Learned estimates of DFT results (not simulated directly).

* MnZrO4 (Cmmm): ML-PBEsol+U, on the structure from r²SCAN+U electronic contribution to the dielectric constant 8.0
* SrCeCu2Ni2 (Cmmm): ML-DFT (r2SCAN) formation energy from the elements -0.1 eV atom⁻¹
* Sc4Fe2Ga5 (P2/m): ML-DFT (r2SCAN) plasma energy 3.7 eV
* InAsP (P content 25%)–Al0.875Ga0.125As0.1875Sb0.8125 heterointerface, (001) orientation, at the in-plane lattice constant of InAs: ML-HSE06 + SOC (remark: this method failed a lab check) valence band offset of InAs0.75P0.25 with respect to Al0.875Ga0.125As0.1875Sb0.8125 -0.2 eV
* Pm-3m LaAlO3(110) on Pn-3m SiC2N4(111): ML-r²SCAN+rVV10 with HSE06 band edges valence band offset of LaAlO3 with respect to SiC2N4 -0.2 eV
* Sb2Te3 monolayer contacted by Mo (110): ML-r²SCAN+rVV10 with HSE06 band edges (remark: this method failed a lab check) electron barrier height -0.3 eV
* Sr8Li2Sn2O13 (R-3c): ML-DFT (r2SCAN) hole mass 4 m₀
* (010) ZnInMoS3 surface (Cmcm): ML-r²SCAN+rVV10 IP 4.4 eV
* PtS2 monolayer contacted by NbS2: ML-r²SCAN+rVV10 with HSE06 band edges (remark: this method failed a lab check) electron barrier height 1.8 eV
* ZnSiTeO6 (P-31c): ML-DFT (r2SCAN) formation energy from the elements -1.8 eV atom⁻¹
* Ga (010) coating on LaPO4 (010) (monazite type): ML-r²SCAN+rVV10 (remark: this method failed a lab check) work of separation 0.5 J m⁻²
* ZrZn2/AlGaN2 (000-1) interface: ML-DFT (r2SCAN) interface energy E_int -0.4 J m⁻²